Machine-learning estimates, not calculations

At the ML-predicted r²SCAN+rVV10 level, Ru5Si3(110) [Pbam] grown on Sr2Ta2O7(010) [Cmcm] (remark: this method failed a lab check: work of separation) shows an ideal work of separation (W_sep) of 1.36 J m⁻².

According to ML-predicted r²SCAN+rVV10, Ir2P(111) [Fm-3m] grown on YF3(101) [Pnma] (remark: this method failed a lab check: work of separation) has an ideal work of separation (W_sep) of 0.37 J m⁻².

At the ML-predicted r²SCAN+rVV10 level, CuZn(110) bonded to BaO(110) (rock salt structure) (remark: this method failed a lab check: a work of adhesion's change between two substrates) shows a separation work of 1.43 J m⁻².

At the ML-predicted r²SCAN+rVV10 level, FeNi3(111) [Pm-3m] grown on WS2(0001) [P6_3/mmc] (remark: this method failed a lab check: work of separation) shows an ideal work of separation (W_sep) of 1.21 J m⁻².

At the ML-predicted r²SCAN+rVV10 level, Ni3P(101) [I-4] grown on Ag(111) [Fm-3m] shows an ideal work of separation (W_sep) of 2.22 J m⁻².

At the ML-predicted r²SCAN+rVV10 level, Pm-3m SrHg(100) on Pmmn Cu3Al(100) shows an ideal work of separation (W_sep) of 1.93 J m⁻².

At the ML-predicted r²SCAN+rVV10 level, Ga(010) bonded to Ga-ended Ti2GaC(0001) (211 MAX structure) (remark: this method has passed no lab check, and failed one on pairs that react) shows a separation work of 2.13 J m⁻².

At the ML-predicted r²SCAN+rVV10 level, Cmcm LaRh(010) on I4/mmm TiAl3(112) shows an ideal work of separation (W_sep) of 2.09 J m⁻².

According to ML-predicted r²SCAN+rVV10, Y5Ge3(0001) [P6_3/mcm] grown on Cs(111) [Im-3m] has an ideal work of separation (W_sep) of 0.68 J m⁻².

At the ML-predicted r²SCAN+rVV10 level, TaSi2(0001) [P6_422] grown on MoSe2(0001) [P6_3/mmc] (remark: this method failed a lab check: work of separation) shows an ideal work of separation (W_sep) of 0.7 J m⁻².

According to ML-predicted r²SCAN+rVV10, Ta2O5(100) [C2/c] grown on CaPdF6(01-12) [R-3] has an ideal work of separation (W_sep) of 1.03 J m⁻².

According to ML-predicted r²SCAN+rVV10, ZrMo2(110) [Fd-3m] grown on RbLaS2(10-14) [R-3m] (remark: this method failed a lab check: work of separation) has an ideal work of separation (W_sep) of 1.5 J m⁻².

At the ML-predicted r²SCAN+rVV10 level, R-3m LiPb(01-12) on P-4m2 InGaSb2(112) [zincblende (110)] (remark: this method failed a lab check: work of separation) shows an ideal work of separation (W_sep) of 0.76 J m⁻².

At the ML-predicted r²SCAN+rVV10 level, MgPd(110) [Pm-3m] grown on SnSb2Te4(0001) [R-3m] (remark: this method failed a lab check: work of separation) shows an ideal work of separation (W_sep) of 0.98 J m⁻².

According to ML-predicted r²SCAN+rVV10, InGaN2(100) [Pmc2_1] [wurtzite (11-20)] grown on K2Te(110) [Fm-3m] has an ideal work of separation (W_sep) of 0.68 J m⁻².

According to ML-predicted r²SCAN+rVV10, TaTe4(100) [P4/mcc] grown on P(010) [Cmce] (remark: this method failed a lab check: work of separation) has an ideal work of separation (W_sep) of 0.24 J m⁻².

According to ML-predicted r²SCAN+rVV10, Ac(111) [Fm-3m] grown on Nb3Te4(10-10) [P6_3/m] has an ideal work of separation (W_sep) of 1.58 J m⁻².

At the ML-predicted r²SCAN+rVV10 level, RuAl(110) bonded to LiF(110) (rock salt structure) (remark: this method failed a lab check: a work of adhesion's change between two substrates) shows a separation work of 0.69 J m⁻².

According to ML-predicted r²SCAN+rVV10, Mg(10-11) [P6_3/mmc] grown on RbTmS2(10-14) [R-3m] (remark: this method failed a lab check: work of separation) has an ideal work of separation (W_sep) of 0.81 J m⁻².

At the ML-predicted r²SCAN+rVV10 level, CuAl2(101) [I4/mcm] grown on FePt(001) [P4/mmm] shows an ideal work of separation (W_sep) of 4.06 J m⁻².

According to ML-predicted r²SCAN+rVV10, W(110) on LaGaO3(100) (orthorhombic perovskite structure) (remark: this method failed a lab check: a work of adhesion's change between two substrates) has a separation work of 2.39 J m⁻².

According to ML-predicted r²SCAN+rVV10, CuInSe2(101) [I-42d] grown on CsH(110) [Fm-3m] has an ideal work of separation (W_sep) of 0.79 J m⁻².

According to ML-predicted r²SCAN+rVV10, SrMg(111) [Pm-3m] grown on Ba5Nb4O15(0001) [P-3m1] (remark: this method failed a lab check: work of separation) has an ideal work of separation (W_sep) of 2.17 J m⁻².

At the ML-predicted r²SCAN+rVV10 level, P63/mmc Ru(0001) on I4/mmm TiH2(101) shows an ideal work of separation (W_sep) of 3.8 J m⁻².